compound	symmetry	method	CB spin splitting [meV]
monoclinic Mo2 O9 Sc2	P2_1/c	ML-r2SCAN+SOC	0.0